Rough figures, taken from calculations and perturbed at random.

With approximate hybrid DFT (HSE06), the migration barrier (within the (0 0 1) plane) for diffusion of interstitial Ni in rhombohedral YOF (q=0) is about 1.08 eV.
For Ge on Si's site next to Hf on Si's site in alpha-quartz SiO2 (P3221), the binding energy (positive if they attract) (between neutral defects) expected from approximate hybrid DFT (HSE06) is about -0.16 eV.
At the approximate DFT (r2SCAN) level, the transition level above valence band (0/-3) for a Mg-on-Hf substitution adjacent to a N-on-O substitution (Mg_Hf–N_O) in m-HfO₂ is about 2.08 eV.
For the segregation energy (from the interior of Al0.5Ga0.5As) for interfacial Si occupying Al or Ga lattice sites in the Al₀.₅Ga₀.₅As/GaAs(001) heterostructure (0.78×10¹⁴ per cm²), the approximate DFT (r2SCAN) value is about 0.07 eV.
The predicted binding energy (positive if they attract) (N_O(+1) + Si_Ge(0) → N_O–Si_Ge(+1)) for a N-on-O substitution adjacent to a Si-on-Ge substitution (N_O–Si_Ge) in quartz-type GeO₂, using approximate hybrid DFT (HSE06), is about -0.09 eV.
In this work, the binding energy (positive if they attract) (Al_B(0) + B_N(-1) → Al_B–B_N(-1)) for an Al-on-B substitution adjacent to a B antisite on the N site (Al_B–B_N) in h-BN at the approximate DFT (r2SCAN) level is about 1.07 eV.
If approximate DFT (r2SCAN) is used for the Si₀.₅Ge₀.₅/Si(001) heterojunction with In on an interfacial Ge or Si site (1.69×10¹⁴ per cm²) (remark: the alloy is an ordered stand-in), the resulting segregation energy (from the interior of Si0.5Ge0.5) is about -0.01 eV.
The binding energy (positive if they attract) (Fermi level at mid-gap) that approximate hybrid DFT (HSE06) assigns to N at a substitutional site adjacent to a F interstitial (N_Ge–Fᵢ) in Ge-I is about 0.96 eV.
